Machine-learning estimates, not calculations

Q: What does ML-r²SCAN+rVV10 give for a hexagonal Hf (10-10)/TiSi2 (001) (Fddd) junction?
A: The work of separation is 3.8 J m-2.

Q: What does ML-r²SCAN+rVV10 give for a hexagonal Ta2AlC (0001)/orthorhombic MgSiN2 (010) junction (remark: this method failed a lab check: work of separation)?
A: The work of separation is 2.97 J m-2.

Q: What does ML-r²SCAN+rVV10 give for Fd-3m LuIr2(110) on I41/a BaMoO4(112) (remark: this method failed a lab check: work of separation)?
A: The work of separation is 1.3 J m-2.

Q: What does ML-r²SCAN+rVV10 give for an orthorhombic Nb3B4 (001)/tetragonal CaO2 (001) junction (remark: this method failed a lab check: work of separation)?
A: The work of separation is 6.65 J m-2.

Task: estimate the ML-r²SCAN+rVV10 result for an orthorhombic CoB (110)/orthorhombic PtGeSe (010) junction (remark: this method failed a lab check: work of separation).
Answer: work of separation 1.99 J m-2

Task: estimate the ML-r²SCAN+rVV10 result for a CsCl-type TmTl (100)/orthorhombic AlGaN2 (100) [wurtzite (11-20)] junction (remark: this method failed a lab check: work of separation).
Answer: work of separation 3.27 J m-2

Task: estimate the ML-r²SCAN+rVV10 result for an AgMg (110)/Ga2O3 (010) (β-gallia structure) stack (remark: this method failed a lab check: a work of adhesion's change between two substrates).
Answer: work of separation 2.29 J m-2

Q: What does ML-r²SCAN+rVV10 give for a rhombohedral KErTe2 (10-14)/rhombohedral RbDyO2 (10-11) junction?
A: The work of separation is 0.48 J m-2.